Q: What does ML-HSE06 + spin-orbit coupling give for GaP/AlAs on GaP(001) (remark: this method failed a lab check)?
A: The valence band lineup (GaP measured from AlAs) is -0.11 eV.

Q: What does ML-r2SCAN+rVV10 give for P6₄22 TaSi₂ (0001)/F-43m ScPtSb (110) (remark: this method failed a lab check)?
A: The work of separation per unit area is 2.60 J m-2.